Similarly, the ML-estimated elastic constant C12 of Mo3Sb3.89Ge3.11 is 83 GPa.

Regarding Te4C3, its ML-estimated elastic stiffness c_12 is 16.5 GPa.